Surrogate-model predictions

{"formula": "fcc gold(110) on top of rhombohedral HgIn(10-14)", "xc": "ML-predicted r2SCAN+rVV10", "interfacial work of separation [J/m^2]": 2}